Estimates for ideal, clean interfaces

ML-estimated r2SCAN+rVV10 predicts that cubic TaC(100)/pyrochlore Bi₂Ir₂O₇(100) has a work of separation of 2.11 J/m².
ML-estimated r2SCAN+rVV10 predicts that Immm V3B4(001) on Pbcn FeAl3Si2(001) has a work of separation of 4.55 J/m².
ML-estimated r2SCAN+rVV10 predicts that Fd-3m C(111) on P63mc ZnS(0001)A has a work of separation of 1.58 J/m².
ML-estimated r2SCAN+rVV10 predicts that hexagonal CuS(0001)/tetragonal Nb₅Se₄(110) has a work of separation of 1.39 J/m².
ML-estimated r2SCAN+rVV10 predicts that B2 NdZn(100)/B32 LiGa(111) has a work of separation of 1.76 J/m².
ML-estimated r2SCAN+rVV10 gives hexagonal Mg(0001)/hexagonal close-packed Lu(101̄1) a work of separation of 1.92 J/m².
ML-estimated r2SCAN+rVV10 gives trigonal Hf₂N₂S(0001)/hexagonal CaAgP(101̄0) a work of separation of 1.09 J/m².
ML-estimated r2SCAN+rVV10 gives trigonal Ta₂C(011̄1)/orthorhombic SiSe₂(110) (remark: this method failed a lab check: work of separation) a work of separation of 1.18 J/m².
ML-estimated r2SCAN+rVV10 predicts that P-4m2 InGaAs2(001) [zincblende (100)] on F-43m CdSe(110) has a work of separation of 0.58 J/m².
ML-estimated r2SCAN+rVV10 predicts that cubic MgPd(110)/hexagonal Nb₂AlC(0001) has a work of separation of 3.47 J/m².
ML-estimated r2SCAN+rVV10 predicts that cubic ScSe(100)/tetragonal Sr₂TiO₄(001) (remark: this method failed a lab check: work of separation) has a work of separation of 1.66 J/m².
ML-estimated r2SCAN+rVV10 predicts that fcc Cu(111)/orthorhombic SrZnO₂(100) (remark: this method failed a lab check: work of separation) has a work of separation of 0.94 J/m².
ML-estimated r2SCAN+rVV10 gives I4/m Nb5Te4(110) on Pm-3m SrHg(100) a work of separation of 1.16 J/m².
ML-estimated r2SCAN+rVV10 gives pyrochlore Bi₂Ru₂O₇(111)/orthorhombic V₃B₄(112) a work of separation of 2.9 J/m².
ML-estimated r2SCAN+rVV10 gives Tl(0001)/Ni₂Si(101) (Co2Si structure) (remark: this method has passed no lab check, and failed one on pairs that react) a work of separation of 1.7 J/m².
ML-estimated r2SCAN+rVV10 predicts that trigonal Ta₂C(011̄1)/tetragonal Ba₂ZrO₄(001) (remark: this method failed a lab check: work of separation) has a work of separation of 1.13 J/m².
ML-estimated r2SCAN+rVV10 gives Al(111)/LiGaO₂(010) (β-NaFeO2 structure) (remark: this method failed a lab check: a work of adhesion's change between two substrates) a work of separation of 1.53 J/m².
ML-estimated r2SCAN+rVV10 predicts that tetragonal Hf₂Si(101)/rock-salt NbN(100) has a work of separation of 3.14 J/m².
ML-estimated r2SCAN+rVV10 gives hexagonal Zr₃Al₃C₅(0001)/hexagonal ZnO(0001)A (remark: this method failed a lab check: work of separation) a work of separation of 4.67 J/m².
ML-estimated r2SCAN+rVV10 gives tetragonal ZrAl₃(001)/cubic LaS(100) a work of separation of 1.93 J/m².
ML-estimated r2SCAN+rVV10 gives Chevrel-phase Mo₃Te₄(011̄2)/cubic MgAg(110) a work of separation of 0.92 J/m².
ML-estimated r2SCAN+rVV10 gives Ir(111) on TiSi-ended Ti5Si3(0001) (Mn5Si3 structure) (remark: this method has passed no lab check, and failed one on pairs that react) a work of separation of 5.19 J/m².
ML-estimated r2SCAN+rVV10 gives orthorhombic Cu₃Sn(001)/MgCu2-type NdPt₂(100) a work of separation of 2.57 J/m².
ML-estimated r2SCAN+rVV10 predicts that tetragonal CuInS₂(110)/cubic FeSi(110) has a work of separation of 1.47 J/m².